This document contains no calculations or measurements, only machine-learned estimates of what each named method would give. Some random noise has been added.

Method: estimated HSE06; property: Eb (energy released on pairing) for neutral pair from neutral constituents; structure: the Au-Ti pair (Auᵢ–Ti_Ge) in diamond-cubic germanium; value: 2.2 eV.
Turning to a tin–ruthenium defect pair (Sn_Ge–Ru_i) in diamond-cubic Ge (Fd-3m, #227), the estimated HSE06 pair binding energy (energy cost of separating the pair) for neutral defects amounts to 0.53 eV.
The pairing energy (energy released on pairing) for neutral defects that estimated HSE06 assigns to Cl on Si's site next to Ni on Si's site in diamond cubic Si (Fd-3m) is about 2.47 eV.
For a Na–Au defect pair (Na_Si–Au_i) in Si, the estimated HSE06 binding energy Eb (neutral pair from neutral constituents, positive = bound) is 3.1 eV.
